orthorhombic AlTa$_4$Te$_4$ (space group Pbam) | ML-r2SCAN+rVV10 | shear modulus: 18.1 GPa